Rough figures, taken from calculations and perturbed at random.

In this work, the valence band offset of PdSe2 with respect to HfS2 for a bilayer with HfS2 on top of PdSe2 (remark: this method failed a lab check: barrier for holes) at the approximate r2SCAN+rVV10 with HSE06 band edges level is 0.7 eV.
Entry for interstitial Ga diffusion in hafnium orthosilicate (I4_1/amd, zircon-type, 3+ charge state): approximate hybrid DFT (HSE06) migration barrier along [0 0 1] = about 0.50 eV.
The approximate DFT (r2SCAN) result for the 3D migration barrier of interstitial Mo diffusion in scandium(III) oxide (Ia-3, bixbyite, 2+ charge state, unpaired electrons: 2) is 2.24 eV.
In the approximate DFT (r2SCAN) description of Cr in the Al matrix (T = 850 K), the E_seg at the most stable site is about -0.1 eV.
The value we adopt for the approximate DFT (r2SCAN) E_seg per defect of a (31-40) grain boundary in Ru with O for its tight atom is about -0.96 eV.
In the approximate DFT (r2SCAN) description of Mg in place of Ge or Si at the interface of Ge on Si(110) (1.59×10¹⁴ per cm²), the relative energy E_rel on an interior Si lattice site (main interface site taken as zero) is about 1.0 eV.
The approximate hybrid DFT (HSE06) number for the partition energy E_part (in Al0.25Ga0.75N − in GaN) of Ge replacing Al or Ga at the interface of Al0.25Ga0.75N grown on GaN(0001) (sheet concentration of 2.85×10¹⁴ atoms/cm²) is about 0.1 eV.
System: pyrite-type PtAs2(100) on cubic GaSb(100); functional: approximate r2SCAN+rVV10 with HSE06 band edges; valence band offset of PtAs2 with respect to GaSb: -0.22 eV.
For reference, the approximate LDA (VASP, on a learned potential's structure) E_seg per defect for the Ru (11-22) grain boundary with S at interstitial site 1 is -0.79 eV.
The approximate PBE0 association energy for (C_{O}-Ge_{In}) (q = +7) formed from C_{O} (q = +6) + Ge_{In} (q = +1) (> 0 is attractive) for the Ge-C pair (Ge_{In}–C_{O}) in cubic indium sesquioxide (remark: the host may rearrange around C_O–Ge_In(+7); C_O–Ge_In(+7) may not be converged; C_O(+6) may not be converged) is about -1.59 eV.
Density functional theory with approximate DFT (r2SCAN) puts the E_seg at the most stable site for Se in the Ta matrix (T = 600 K) at -3.1 eV.
The approximate DFT (r2SCAN) data give the ε(1-/0) − Ev for the vacancy-Mg pair (Vac_{N}–Mg_{B}) in c-boron nitride as about 3.49 eV.
